Surrogate-model predictions for known or invented materials (not simulated directly):

compound	symmetry	method	Drude plasma frequency [eV]
orthorhombic Cu4La3P4	Immm	ML-r²SCAN	2.81
monoclinic La3S8Y4	C2/m	ML-r²SCAN	3.97